Estimated by a model fitted to DFT

{"compound": "GaAs", "system": "cadmium hopping between interstitial positions, neutral charge state", "method": "ML-estimated r²SCAN", "migration barrier [eV]": 0.7}
{"compound": "tetragonal ZrO2", "system": "beryllium hopping between interstitial positions, 2+ charge state", "method": "ML-predicted HSE06", "migration barrier [eV]": 1.17}
{"compound": "4H-SiC", "system": "helium hopping between interstitial positions, 2+ charge state", "method": "ML-r²SCAN", "migration barrier [eV]": 2.18}
{"compound": "Si", "system": "platinum hopping between interstitial positions, 1+ charge state", "method": "ML-estimated r²SCAN", "migration barrier [eV]": 0.36}
{"compound": "α-quartz SiO2", "system": "antimony hopping between interstitial positions, 5+ charge state", "method": "surrogate HSE06", "migration barrier [eV]": 1.31}
{"compound": "polar orthorhombic HfO2", "system": "rhenium hopping between interstitial positions, neutral charge state", "method": "estimated r²SCAN", "migration barrier [eV]": 2.06}
{"compound": "zircon-type ZrSiO4", "system": "tantalum hopping between interstitial positions, 2+ charge state", "method": "ML-predicted r²SCAN", "migration barrier [eV]": 0.49}
{"compound": "rutile TiO2", "system": "lutetium hopping between interstitial positions, 3+ charge state", "method": "surrogate r²SCAN", "migration barrier [eV]": 1.56}
{"compound": "bixbyite Y2O3", "system": "iodine hopping between interstitial positions, 1- charge state", "method": "estimated r²SCAN", "migration barrier [eV]": 1.44}
{"compound": "corundum Al2O3", "system": "cadmium hopping between interstitial positions, neutral charge state", "method": "ML-estimated r²SCAN", "migration barrier [eV]": 1.29}
{"compound": "LiTaO3", "space_group": "R3c", "system": "La migration by the interstitial mechanism, rhombohedral, charge +3", "method": "ML-r²SCAN", "migration barrier [eV]": 2.78}
{"compound": "β-Ga2O3", "system": "vacancy-assisted diffusion of substitutional tantalum on gallium sites, 3- charge state", "method": "surrogate r²SCAN", "migration barrier [eV]": 2.46}
{"compound": "ZnTe", "system": "antimony hopping between interstitial positions, 1- charge state", "method": "ML-r²SCAN", "migration barrier [eV]": 0.81}
{"compound": "ZnO", "system": "cobalt hopping between interstitial positions, 1+ charge state", "method": "ML-HSE06", "migration barrier [eV]": 0.75}
{"compound": "LaAlO3", "space_group": "R-3c", "system": "Sb migration by the interstitial mechanism, rhombohedral, charge +5", "method": "ML-predicted HSE06", "migration barrier [eV]": 3.05}
{"compound": "rutile GeO2", "system": "cobalt hopping between interstitial positions, neutral charge state", "method": "surrogate r²SCAN", "migration barrier [eV]": 0.28}